Estimated by a model fitted to DFT

When monoclinic NbSb2 (10-1) with a cubic ZrRh3 (111) overlayer is calculated with estimated r2SCAN+rVV10, the work of separation is 2.63 J/m^2.